Approximate values from a learned model for possibly hypothetical materials (not first-principles results).

formula & space group & theory & remark & result \\
\hline
rhombohedral PtCuO₂ & R-3m & ML-r2SCAN+U & - & lowest plasmon energy ħω_pl 5.0 eV \\
SnMoO4 & P-1 & ML-r2SCAN+U & - & predicted min. direct gap 1.60 eV \\
Ba5Sr2Al6Sn9Au4 & P-4m2 & ML-r2SCAN & - & dip position in the reflection spectrum 553 nm \\
tetragonal Sn₅LaSr₄ & I4/m & ML-r2SCAN+rVV10 & - & electrical resistivity times electron MFP 35.9 ×10⁻¹⁶ Ω m² \\
Au3VSe3S & R3m & ML-r2SCAN+rVV10 and r2SCAN & - & maximum shear piezoelectric charge constant 14.6 pC/N \\
tetragonal Sc₃Y₂Sr & P4/mmm & ML-r2SCAN & - & B/G 1.63 \\
junction between In₀.₃₇₅Al₀.₁₂₅Ga₀.₅As₀.₉₃₇₅Sb₀.₀₆₂₅ and ZnTe₀.₆₂₅Se₀.₃₇₅ grown on GaAs(110) & - & ML-HSE06 + SOC & - & predicted bandgap of the second layer 1.68 eV \\
cubic Ni₆La₂B & Fm-3m & ML-r2SCAN & - & logarithmic volume derivative of the magnetic moment 3.59 \\
monoclinic Co₈Nb₃Sc₁₅O₄₂ & C2 & ML-r2SCAN, of the electrons alone, at long wavelengths & - & index of refraction 2.40 \\
junction between AlSb₀.₅As₀.₅ and In₀.₃₁₂₅Al₀.₆₈₇₅As₀.₅Sb₀.₅ grown on InP(001) & - & ML-HSE06 + SOC & - & predicted bandgap of the first layer 1.56 eV \\
hexagonal Nb₄GeSiC₂ & P-6m2 & ML-r2SCAN & probably metallic, and in good metals electrons carry most of the heat & amorphous limit of the lattice thermal conductivity 1.36 W/mK \\
LaAlAsN & P21/c & ML-r2SCAN & - & electronic polarizability volume 14.0 Å³ per formula unit \\
CuTi2SbO6 & P31m & ML-r2SCAN & - & predicted min. direct gap 1.29 eV \\
monoclinic TlMg₃Li₆ & P2₁/m & ML-r2SCAN & - & reflectivity for light of wavelength 650 nm 71.2 % \\
orthorhombic Tl₂OTe₂ & Cmc2₁ & ML-HSE06 & - & predicted min. direct gap 1.04 eV \\
Ag2PtAu & P4/mmm & ML-r2SCAN & - & ⟨ε2^inter⟩ (800–2500 nm) 20.1 \\